| compound | symmetry | case | functional | remark | VBM depth below vacuum [eV] |
|---|---|---|---|---|---|
| CuRhF6 | R-3 | (10-11) surface, from the bulk band edges | ML-DFT-HSE06 | - | 8.91 |
| AuInGa4Se8 | P-42m | (103) surface, from the bulk band edges | ML-DFT-HSE06 | - | 5.91 |
| CaZn₂(AsO₄)₂ | P-1 | (010) facet, from the bulk band edges | ML-DFT-r2SCAN | - | 7.71 |
| Ra4As2O | I4/mmm | (101) surface, from the bulk band edges | ML-r2SCAN+rVV10 | - | 2.19 |
| magnesium titanium trioxide | R3c | (11-20) facet, from the bulk band edges | ML-DFT-r2SCAN | - | 7.56 |
| Ga2S3 | R-3c | (10-11) surface, from the bulk band edges | ML-DFT-HSE06 | - | 7.21 |
| ZnLa2S4 | Pnma | (001) surface, from the bulk band edges | ML-DFT-HSE06 | - | 6.54 |
| CsCaF3 | Pm-3m | (210) surface, from the bulk band edges | ML-DFT-HSE06 | - | 8.40 |
| SrW₂O₆ | C2/m | (111) facet, from the bulk band edges | ML-DFT-HSE06 | - | 5.14 |
| Ba₂ErInS₅ | Cmc2₁ | (023) facet, from the bulk band edges | ML-r2SCAN+rVV10 | 4f levels left out | 5.54 |
| strontium monouranate | Pbcm | (001) facet, from the bulk band edges | ML-DFT-HSE06 | - | 6.00 |
| Sm₄Mg₂Po₂SeO₁₅ | C2/c | (10-1) facet, from the bulk band edges | ML-DFT-HSE06 | 4f levels left out | 6.39 |
| C₈H₅FeNO₂S | P2₁/m | (111) facet, from the bulk band edges | ML-DFT-HSE06 | - | 6.04 |
| Li₃PrSm₂Se₂S₄ | I-42d | (101) facet, from the bulk band edges | ML-DFT-HSE06 | 4f levels left out | 5.78 |
| K₂Cd₃Si₂Te₄Se | P-3m1 | (0001) facet, from the bulk band edges | ML-r2SCAN+rVV10 | - | 2.79 |
| lanthanum dysprosium oxide | Pnma | (011) facet, from the bulk band edges | ML-DFT-r2SCAN | 4f levels left out | 4.50 |
| KGaSb₄ | Pnma | (001) facet, from the bulk band edges | ML-DFT-r2SCAN | - | 3.91 |
| Ba₄CaSi₂N₆ | Fddd | (010) facet, from the bulk band edges | ML-DFT-HSE06 | - | 2.13 |
| CdZnSe2 | P-4m2 | (112) surface, from the bulk band edges | ML-r2SCAN+rVV10 | - | 5.90 |
| MgAuInS₂ | P4mm | (201) facet, from the bulk band edges | ML-DFT-HSE06 | - | 5.59 |
| cryolite-type trisodium hexafluoromanganate | - | (001) facet, from the bulk band edges | ML-r2SCAN+U | - | 5.30 |
| SbO(VO4) | C2/c | (110) surface, from the bulk band edges | ML-DFT-HSE06 | - | 11.03 |
| Na₃BP₂ | C2/c | (11-1) facet, from the bulk band edges | ML-DFT-HSE06 | - | 4.02 |
| NaNi₂GeBSe₄O₂ | Fd-3m | (111) facet, from the bulk band edges | ML-r2SCAN+U | - | 5.35 |
| Zn₃P₂O₈ | P-4n2 | (100) facet, from the bulk band edges | ML-DFT-HSE06 | - | 9.08 |
| Mn₃SnO₈ | R-3m | (0001) facet, from the bulk band edges | ML-DFT-HSE06 | - | 9.26 |
| Ag₃In(VO₄)₂ | C2/m | (110) facet, from the bulk band edges | ML-DFT-HSE06 | - | 7.34 |
| CaBr2 | P-3m1 | (0001) surface, from the bulk band edges | ML-DFT-HSE06 | - | 8.13 |
| Li₅AgSe₃ | C2/c | (11-1) facet, from the bulk band edges | ML-DFT-HSE06 | - | 4.87 |
| lithium ytterbium oxide | I4₁/amd | (100) facet, from the bulk band edges | ML-DFT-r2SCAN | - | 4.42 |
| Sc2GeO5 | P-1 | (001) surface, from the bulk band edges | ML-DFT-HSE06 | - | 7.57 |
| CNbO₄ | C2/m | (010) facet, from the bulk band edges | ML-r2SCAN+U | - | 6.46 |